RaMoO4 (P21/c); ML-r2SCAN+U and PBEsol+U; static dielectric constant ε0 10.7
barium tin oxide (Ba4Sn3O10) (I4/mmm, #139); ML-DFT (r2SCAN); static dielectric constant ε0 17.8
RbPrBRh5S11 (P-1, #2); ML-r2SCAN and r2SCAN+rVV10; static dielectric constant ε0 15.0
cesium thorium phosphide (CsTh2P3) (R-3c, #167); ML-r2SCAN and r2SCAN+rVV10; static dielectric constant ε0 23.8